| Formula | Space group | Theory | Remark | Estimated bandgap energy [eV] |
|---|---|---|---|---|
| LiGaS2 | P3m1 | ML-HSE | - | 1.99 |
| CaHfMgZrS6 | P-1 | ML-GW (G0W0 from r2SCAN) | - | 2.79 |
| Na5ScNF11 | P2_1 | ML-HSE | - | 5.11 |
| C10H8Sb2N6S4 | C2/c | ML-HSE | - | 3.14 |
| Ni8Pt2Sn | C2/m | ML-HSE | - | 0.00 |
| LiBi3Ru2O9 | P-3m1 | ML-HSE | - | 1.02 |
| Ba3Sc6Co2NiS12 | Cmcm | ML-HSE | - | 1.12 |
| Mg4In2O7 | P-1 | ML-DD-r2SCANH with spin-orbit coupling | - | 5.33 |
| NaHfSbS4 | Imma | ML-HSE | - | 1.57 |
| KLi3Pt4As4S8 | P1 | ML-HSE | - | 2.34 |
| SrBe7Sn8As16 | P-4 | ML-HSE | - | 1.03 |
| PdCr2Se4 | C2/m | ML-HSE | - | 0.00 |
| CdTa2O6 | R3 | ML-HSE | - | 4.71 |
| BaCaTiBi2O7 | C2/m | ML-HSE | - | 3.34 |
| Nd5Ir2O12 | C2/m | ML-HSE | 4f levels left out | 1.00 |
| Rb7AsSe2 | Cm | ML-HSE | - | 0.85 |
| Li4PtGaO6 | C2 | ML-HSE | - | 0.07 |
| RaLaNiS3 | Pnma | ML-DD-r2SCANH with spin-orbit coupling | - | 1.48 |
| CdAl2SiN4 | Pmn2_1 | an ML model of an optimally tuned hybrid with spin-orbit coupling | - | 4.55 |
| La2LiAlSe5 | Cmc21 | ML-HSE | - | 1.97 |
| Ag3BiSe4 | P2_1/c | ML-HSE | - | 0.00 |
| Nd2SeS2 | P1 | ML-HSE | 4f levels left out | 2.11 |
| CoYTi | F-43m | ML-HSE | - | 0.00 |
| Tl5AcS4 | P-1 | ML-HSE | - | 1.61 |